ML estimates for possibly hypothetical materials (not first-principles results):

Crystal; Space group; System; Functional; Remark; Result
Ba3HfO5; P4/mmm; (210) surface; ML-r2SCAN; -; E_surf 0.83 J/m²
Al (111)/KCl (001) interface; -; -; ML-r²SCAN+rVV10; this method failed a lab check; interface separation energy 0.23 J/m²
CoSi on an InAlAs2 (001) substrate; -; -; ML-r2SCAN; -; interface energy 1.81 J/m²
K0.5Ag0.5TaO3/BiAl0.25Sc0.75O3 on K0.5Na0.5NbO3(001); -; -; an ML model of a dielectric-dependent hybrid with spin–orbit coupling; this method failed a lab check; conduction band offset ΔE_c (positive if lower in K0.5Ag0.5TaO3) 0.54 eV
CuZn (110)/KBr (110) interface; -; -; ML-r²SCAN+rVV10 with HSE06 band edges; -; barrier height Φ_Bn 2.64 eV
ErH3WS3O15; No. 2; -; ML-HSE06; -; ion-clamped dielectric constant 2.75
amorphous Hf65Ti29La6 oxide; -; -; ML-r²SCAN+rVV10; a learned potential made the glass; material density 7.79 g/cm³
SrYAl4; Imm2; -; ML-r2SCAN; -; shear modulus G 46.3 GPa
CaBi2O4; No. 12; Pb(Bi), in the growth limit that most favours this defect; ML-r²SCAN with HSE06 band edges; further charges may be stable; energy of defect formation with the Fermi level at the gap centre 0.39 eV
Mo (111)/ML PtS2; -; -; ML-r²SCAN+rVV10 with HSE06 band edges; this method failed a lab check; barrier height Φ_Bn 1.74 eV
Sr9Nb2CrCo3N12; No. 12; -; ML-r2SCAN; -; direction-averaged phonon thermal conductivity of the isotopically pure crystal at 300 K from the Boltzmann transport equation with r2SCAN 3.5 W m⁻¹ K⁻¹
Cs4BaCu2S6; No. 2; -; ML-r²SCANh; -; heat of formation -1.12 eV atom⁻¹